Approximate values from a learned model for real and hypothetical materials (not simulated directly)

We ran ML-r2SCAN+U on MgCrVSb₃O₁₄ (space group P2₁) and found that its stiffness coefficient c12 is 47 GPa.
When La₃MgSi₂Te₂Pt₈ (space group I4/mmm) is calculated with ML-DFT (r2SCAN), the stiffness coefficient c12 is 90 GPa.